Estimated by a model fitted to DFT

| Formula | Theory | Remark | Work of separation [J/m²] |
|---|---|---|---|
| cubic ScF3(110) grown on trigonal Cs2PtC2(10-10) | surrogate r2SCAN+rVV10 | - | 0.4 |
| La(111) deposited on lithiophosphate-type Li3PO4(010) | surrogate r2SCAN+rVV10 | this method failed a lab check: a work of adhesion's change between two substrates | 0.8 |
| cubic Laves phase HfMo2(100) grown on tetragonal Zr3Ge(100) | surrogate r2SCAN+rVV10 | - | 4.2 |
| CrB-type NiB(010) grown on cubic ScPtSb(110) | surrogate r2SCAN+rVV10 | this method failed a lab check: work of separation | 2.1 |
| orthorhombic CsS(101) grown on hexagonal GaN(11-20) | surrogate r2SCAN+rVV10 | - | 0.5 |
| orthorhombic YCuS2(100) grown on orthorhombic GeSe(100) | surrogate r2SCAN+rVV10 | - | 0.3 |
| P42/mnm CrO2(100) on P-6m2 TaN(10-11) | surrogate r2SCAN+rVV10 | - | 3.7 |
| Mo(110) on SnO(001) (litharge structure) | surrogate r2SCAN+rVV10 | this method failed a lab check: a work of adhesion's change between two substrates | 1.7 |